Learned estimates of DFT results for known or invented materials (not calculations)

We ran ML-r²SCAN shifted to the HSE06 gap on La₂C₃N₆ in R-3c and found that its reciprocal dispersive power is 24.

We ran ML-r²SCAN+U shifted to the HSE06 gap on AgFeFr₂I₃F₃ in P6₃ and found that its reciprocal dispersive power is 8.

When Mo₂MgCaSe₂O₁₄ in R3m is calculated with ML-r²SCAN shifted to the HSE06 gap, the reciprocal dispersive power is 28.

When LiHo(SeO4)2 in P-1 is calculated with ML-r²SCAN shifted to the HSE06 gap, the reciprocal dispersive power is 55.

When C₁₇H₁₂N₂O in P-1 is calculated with ML-r²SCAN+rVV10 shifted to the HSE06 gap, the reciprocal dispersive power is 12.

When Zn₃Ca₃Sr₂Ba₄O₁₂ in P-1 is calculated with ML-r²SCAN shifted to the HSE06 gap, the reciprocal dispersive power is 33.

When AgKRb₂H₄ in Fddd is calculated with ML-r²SCAN shifted to the HSE06 gap, the reciprocal dispersive power is 14.

When VGeF6 in P-31c is calculated with ML-r²SCAN+U shifted to the HSE06 gap, the reciprocal dispersive power is 39.

We ran ML-r²SCAN+rVV10 shifted to the HSE06 gap on LuBr₂F in P6₃/mmc and found that its reciprocal dispersive power is 35.

We ran ML-r²SCAN+rVV10 shifted to the HSE06 gap on C₁₇H₁₇AsO₃ in P2₁/m and found that its reciprocal dispersive power is 24.

When CoMg₂NaI₈ in P-3m1 is calculated with ML-r²SCAN shifted to the HSE06 gap, the reciprocal dispersive power is 7.

We ran ML-r²SCAN+U shifted to the HSE06 gap on CaMnTeO6 in P-31c and found that its reciprocal dispersive power is 24.

We ran ML-r²SCAN shifted to the HSE06 gap on YMg2BCO7 in P1 and found that its reciprocal dispersive power is 65.

When Cd₃Cs₂F₈ in P4/nmm is calculated with ML-r²SCAN shifted to the HSE06 gap, the reciprocal dispersive power is 69.

When C₂₂H₃₀MgO₁₀ in P-1 is calculated with ML-r²SCAN+rVV10 shifted to the HSE06 gap, the reciprocal dispersive power is 25.

We ran ML-r²SCAN+rVV10 shifted to the HSE06 gap on InTl₅Br₆ in C2/m and found that its reciprocal dispersive power is 10.

We ran ML-r²SCAN shifted to the HSE06 gap on Bi₃BaO₄SeI in C2/m and found that its reciprocal dispersive power is 9.

We ran ML-r²SCAN+rVV10 shifted to the HSE06 gap on BaCeCl6 in C2/m and found that its reciprocal dispersive power is 13.

When ordered ZnTe₀.₅S₂.₅ in C2/c is calculated with ML-r²SCAN shifted to the HSE06 gap, the reciprocal dispersive power is 6.

When Se₁₈H₁₈Cl₂F₄N₂Pd in P-1 is calculated with ML-r²SCAN+rVV10 shifted to the HSE06 gap, the reciprocal dispersive power is 7.

When Fr2H2Se in C2/c is calculated with ML-r²SCAN+rVV10 shifted to the HSE06 gap, the reciprocal dispersive power is 14.

We ran ML-r²SCAN shifted to the HSE06 gap on Na2UW2O10 in Pnma and found that its reciprocal dispersive power is 23.

We ran ML-r²SCAN+rVV10 shifted to the HSE06 gap on ZnC₄N₄H₂S₆ in Pbcn and found that its reciprocal dispersive power is 14.

We ran ML-r²SCAN+U+rVV10 shifted to the HSE06 gap on ordered KScPbBr₄.₅Cl₁.₅ in C2 and found that its reciprocal dispersive power is 20.